Learned estimates of DFT results for possibly hypothetical materials (not simulated directly):

compound	symmetry	functional	result
Y2Zr3Ge2As2	No. 14	ML-GGA-PBEsol	predicted energy band gap 0.00 eV
Mo2N	No. 60	ML-PBEsol with spin–orbit coupling	bulk resistivity at room temperature 41.2 μΩ-cm